Estimates from a network trained on simulations for real and hypothetical materials.

compound; theory; remark; mean coordination number ⟨r⟩
non-crystalline Ca-Ga-N (33 at.% Ga and 7 at.% N, balance Ca, ρ = 1.539 g/cm³); ML-r2SCAN+rVV10; "a learned potential made the glass; the potential biases the coordination"; 7.7
non-crystalline As-Te-Si-Ga (31 at.% Te, 25 at.% Si and 12 at.% Ga, balance As); ML-r2SCAN+rVV10; a learned potential made the glass; 3.1
amorphous Ti39Te61; ML-r2SCAN+rVV10; a learned potential made the glass; 5.4
amorphous Si63Ge26Co11; ML-r2SCAN; a learned potential made the glass; 6.3
a-Co-Ni-B (23 at.% Ni and 11 at.% B, balance Co); ML-r2SCAN; a learned potential made the glass; 12.3
non-crystalline Y-Se-S (21 at.% Se and 11 at.% S, balance Y); ML-r2SCAN+rVV10; a learned potential made the glass; 9.7
amorphous Co76B18Hf6; ML-r2SCAN; a learned potential made the glass; 12.1
amorphous As15Ge11Se74; ML-r2SCAN+rVV10; a learned potential made the glass; 2.4
a-Cu-Ta-P (17 at.% Ta and 9 at.% P, balance Cu); ML-r2SCAN; a learned potential made the glass; 12.0
a-Fe-Ni-B (34 at.% Ni and 4 at.% B, balance Fe); ML-r2SCAN; a learned potential made the glass; 12.5
amorphous Ti78Mo22; ML-r2SCAN; a learned potential made the glass; 12.4
non-crystalline Se-Sb-Sn-Ge (25 at.% Sb, 9 at.% Sn and 6 at.% Ge, balance Se); ML-r2SCAN+rVV10; a learned potential made the glass; 2.6
non-crystalline Te-As-Ga (17 at.% As and 10 at.% Ga, balance Te); ML-r2SCAN+rVV10; a learned potential made the glass; 2.6
amorphous Ge39As28Sb7Se26; ML-r2SCAN+rVV10; a learned potential made the glass; 3.2
non-crystalline B0.564C0.182N0.255:H (45 at.% H, ρ = 2.495 g/cm³); ML-r2SCAN+rVV10; "a learned potential made the glass; the potential biases the coordination"; 4.3
non-crystalline SiC2.571 (ρ = 2.861 g/cm³); ML-r2SCAN+rVV10; "a learned potential made the glass; the potential biases the coordination"; 3.6